Rough figures, taken from calculations and perturbed at random.

The segregation energy (from the interior of Si0.5Ge0.5) for P substituting for Ge or Si at the Si0.5Ge0.5/Si(111) heterointerface (0.65 x 10^14 cm^-2) (remark: the alloy is an ordered stand-in), according to approximate DFT-r2SCAN, is 0.0 eV.
Estimated segregation energy (from the interior of Si) for Sb in place of Ge or Si at the interface of Ge on Si(110) (1.59×10¹⁴ per cm²) (approximate DFT-r2SCAN): about 0.02 eV.
Approximate DFT-r2SCAN | N in place of Ge or Si at the interface of Si on Si0.75Ge0.25(001) (0.83×10¹⁴ per cm²) (remark: another sort of site lies lower; the alloy is an ordered stand-in; a nearly equal site gives another shift) | segregation energy (from the interior of Si0.75Ge0.25) | about 0.05 eV
The approximate DFT-HSE06 result for the segregation energy (from the interior of GaAs) of Ge in place of Ga or In at the interface of In0.25Ga0.75As on GaAs(001) (1.56×10¹⁴ per cm²) is about -0.05 eV.
The approximate DFT-r2SCAN functional places the segregation energy (from the interior of Ge) for Se_Ge or Se_Si at the Ge/Si(001) interface (1.69 x 10^14 cm^-2) at about -0.15 eV.
System: Al substituting for Ge or Si at the Si0.5Ge0.5/Si(110) heterointerface (1.19 x 10^14 cm^-2) (remark: the alloy is an ordered stand-in); functional: approximate DFT-HSE06; segregation energy (from the interior of Si): about -0.3 eV.
Approximate DFT-r2SCAN segregation energy (from the interior of Al0.5Ga0.5As) for Cd in place of Al or Ga at the interface of Al0.5Ga0.5As on GaAs(001) (1.56×10¹⁴ per cm²): about -0.1 eV.
Modelling interstitial Br at the Ge/Si(110) interface (1.59 x 10^14 cm^-2) (remark: another sort of site lies lower) with approximate DFT-r2SCAN, one finds that the segregation energy (from the interior of Ge) is about -0.06 eV.
The approximate DFT-HSE06 value of the segregation energy (from the interior of Si0.5Ge0.5) for B substituting for Ge or Si at the interface between Si0.5Ge0.5 and the Ge(001) substrate (1.55 x 10^14 cm^-2) (remark: the alloy is an ordered stand-in) is -0.12 eV.
Approximate DFT-r2SCAN puts the segregation energy (from the interior of Si0.5Ge0.5) for P substituting for Ge or Si at the Si0.5Ge0.5/Si(001) heterointerface (1.69 x 10^14 cm^-2) (remark: the alloy is an ordered stand-in) at about -0.14 eV.
Q: What is the approximate DFT-HSE06 segregation energy (from the interior of Si0.75Ge0.25) for the Si0.75Ge0.25/Si(110) heterojunction with Cu incorporated interstitially at the interface (1.19 x 10^14 cm^-2) (remark: the alloy is an ordered stand-in)? A: -0.05 eV.
Entry for Cd replacing Ga at the interface between InAs and the GaSb(001) substrate (1.33 x 10^14 cm^-2): approximate DFT-HSE06 segregation energy (from the interior of GaSb) = -0.02 eV.
System: C replacing As at the interface between AlAs and the GaAs(001) substrate (1.56 x 10^14 cm^-2); functional: approximate DFT-HSE06; segregation energy (from the interior of GaAs): -0.39 eV.
Property: segregation energy (from the interior of Al0.5Ga0.5As); system: Sb replacing As at the interface between Al0.5Ga0.5As and the GaAs(001) substrate (0.78 x 10^14 cm^-2); approximate DFT-r2SCAN value: -0.2 eV.
What does approximate DFT-r2SCAN give for the segregation energy (from the interior of In0.25Ga0.75As) of Sb replacing As at the interface between In0.25Ga0.75As and the GaAs(001) substrate (1.56 x 10^14 cm^-2)? about -0.02 eV.
